Learned estimates of DFT results (not simulated directly):

Task: estimate the ML-r²SCAN result for orthorhombic Sc2PdSi (Amm2, orthorhombic).
Answer: plasma frequency 3.20 eV